compound	method	density [g/cm³]
67.5SiO2-20.5Al2O3-12MgO glass (mol%)	an ML model of a learned potential	2.44
amorphous Al77Sc15La4As4 oxide	an ML model of a learned potential	3.34
amorphous Si14Ge7Se79	an ML model of a learned potential	3.60
amorphous La41Al30Si25Ti4 oxide	an ML model of a learned potential	4.38
26.1Ta2O5-23.5Y2O3-18.5Al2O3-31.9SiO2 glass (mol%)	an ML model of a learned potential	5.18
93.6TeO2-6.4Y2O3 glass (mol%)	an ML model of a learned potential	4.74
amorphous Bi42S58	an ML model of a learned potential	4.68
Sb12Se78S10 glass	an ML model of a learned potential	4.26
Ta0.95Al0.05O1.604N0.564 glass	an ML model of a learned potential	6.09
35.1Al2O3-48.6MgO-16.2SiO2 glass (mol%)	an ML model of a learned potential	2.80
Sb41As12Si17Se23S7 glass	an ML model of a learned potential	4.64
Si16Cs7Se77 glass	an ML model of a learned potential	3.69
64.7SiO2-12.7Al2O3-19.7MgO-2.9Ta2O5 glass (mol%)	an ML model of a learned potential	2.74
As13S3Se84 glass	an ML model of a learned potential	4.07
Ge22Ga4S74 glass	an ML model of a learned potential	2.36
Sb31Ge21Se42Ga6 glass	an ML model of a learned potential	5.16
P19Sb10Ga18Te47Se6 glass	an ML model of a learned potential	5.20
Si0.59Al0.41O1.032N0.508 glass	an ML model of a learned potential	2.74
Si0.73Sc0.19Sr0.08O1.26N0.376 glass	an ML model of a learned potential	2.88
amorphous Al79Y13Ta8 oxide	an ML model of a learned potential	3.89
59SiO2-29TiO2-12MgO glass (mol%)	an ML model of a learned potential	2.68
Al0.38Te0.33Sc0.22Ti0.07O0.904N0.531 glass	an ML model of a learned potential	4.14
Sr0.43Si0.36Ta0.21O1.26N0.277 glass	an ML model of a learned potential	4.72
Sb12Se88 glass	an ML model of a learned potential	4.46